Rough figures, taken from calculations and perturbed at random

formula  symmetry  case  method  remark  result
4H-SiC  -  B substituting for Si paired with interstitial O  approximate HSE06  B_Si–O_i(+1) can rearrange into a lower defect; B_Si–O_i can rearrange into a lower defect  +1/0 charge-state transition energy above the VBM 1.14 eV
wurtzite GaN  P63mc  nearest-neighbor pair of Ge at a Ga site and Be in place of one Ga atom  approximate HSE06  -  neutral binding energy 3.23 eV
monoclinic Ga2O3  -  F_O-Li_Ga complex  approximate HSE06  -  complex binding energy for total charge -1 1.72 eV
monoclinic HfO2  -  S interstitial in the -2 charge state  approximate r2SCAN  r2SCAN's barrier changed by +0.62 eV from the smaller supercell to the larger, so it may not be converged in the cell's size; The r2SCAN search in 240 sites also met a path whose top is at only about 1.2 eV  hopping barrier for long-range diffusion (within the (1 0 0) plane) 1.53 eV
wurtzite AlN  P63mc  Ca_Al-Ca_Al complex  approximate HSE06  -  transition level above valence band (+2/+1) 0.14 eV